These calculated values have been blurred a little, so none is exact

approximate r²SCAN run on InGaAs2 (P-4m2), Pt migration by the interstitial mechanism, ordered zinc-blende, charge 0 finished: migration barrier for 3D diffusion = 0.87 eV
approximate r²SCAN run on ordered ferroelectric Hf0.5Zr0.5O2, interstitial S diffusion, 2- charge state (remark: In r2SCAN a form with the displaced host atom further from the guest, or the host further rearranged, lies up to 0.2 eV below the lowest compact form) finished: Em in the (0 1 0) plane = 1.28 eV
approximate HSE run on Al2O3 (R-3c), N migration by the vacancy mechanism, corundum, on O's site, paired with a vacancy of O, charge +1 finished: migration barrier for 3D diffusion = 2.68 eV
approximate r²SCAN run on GaAs (gallium(III) arsenide), interstitial K diffusion, 1+ charge state finished: migration barrier for 3D diffusion = 0.81 eV